Estimated by a model fitted to DFT

| Compound | Method | Remark | Ideal work of separation [J/m^2] |
|---|---|---|---|
| cobalt distannide (100) (I4/mcm)/LaZn(110) (Pm-3m) junction | ML-r2SCAN+rVV10 | - | 1.89 |
| yttrium dodecaboride (110) (Fm-3m)/Ti2AlC(0001) (P63/mmc) junction | ML-r2SCAN+rVV10 | - | 5.47 |
| film of antimony(0001) on tungsten disilicide (101) | ML-r2SCAN+rVV10 | this method has passed no lab check, and failed one on pairs that react | 1.19 |
| SrMg(110) (Pm-3m)/boron oxide (01-11) (P3121) junction | ML-r2SCAN+rVV10 | this method failed a lab check: work of separation | 0.67 |
| zirconium carbide (100) (Fm-3m)/vanadium diboride (10-12) (P6/mmm) junction | ML-r2SCAN+rVV10 | - | 2.82 |
| SmRh(110) (Pm-3m)/LaOS(201) (Cmce) junction | ML-r2SCAN+rVV10 | this method failed a lab check: work of separation | 2.08 |
| HfMo2(100) (Fd-3m)/terbium nitride (100) (Fm-3m) junction | ML-r2SCAN+rVV10 | this method failed a lab check: work of separation | 3.1 |
| PtCoO2(0001) (R-3m)/zinc metagermanate (0001) (R-3) junction | ML-r2SCAN+rVV10 | this method failed a lab check: work of separation | 2.84 |
| film of niobium(110) on titanium carbide (001) | ML-r2SCAN+rVV10 | this method has passed no lab check, and failed one on pairs that react | 3.76 |
| film of chromium(110) on strontium oxide (001) | ML-r2SCAN+rVV10 | this method failed a lab check: a work of adhesion's change between two substrates | 1.2 |
| Pm-3m Na3OCl(100) on P42/mnm CoF2(100) | ML-r2SCAN+rVV10 | - | 1.43 |
| chromium(111) (Im-3m)/HZO(001) (P-1) [baddeleyite (001)] junction | ML-r2SCAN+rVV10 | this method failed a lab check: work of separation | 2.17 |
| iridium(111) (Fm-3m)/tungsten(111) (Im-3m) junction | ML-r2SCAN+rVV10 | - | 5.79 |
| film of titanium aluminide (101) on niobium pentoxide (111) | ML-r2SCAN+rVV10 | this method failed a lab check: a work of adhesion's change between two substrates | 2.27 |
| titanium monosilicide (001) (Pnma)/nickel germanide (001) (Pnma) junction | ML-r2SCAN+rVV10 | - | 2.43 |
| LaZn(110) (Pm-3m)/Cu3Au(111) (Pm-3m) junction | ML-r2SCAN+rVV10 | - | 2.51 |